ML estimates:

an ML model of a dielectric-dependent hybrid+SOC predicts that the β-Ga₂O₃/β-Al₀.₅In₀.₅GaO₃ interface, coherently strained to (001)-oriented β-Al₁.₂₅In₀.₅Ga₀.₂₅O₃ (remark: this method failed a lab check) has a VBO (first layer relative to the second layer) of -0.20 eV.
an ML model of a dielectric-dependent hybrid+SOC predicts that the CaSnO₃/LaAl₀.₅Sc₀.₅O₃ interface, coherently strained to (001)-oriented CaSnO₃ (remark: this method failed a lab check) has a VBO (first layer relative to the second layer) of -0.76 eV.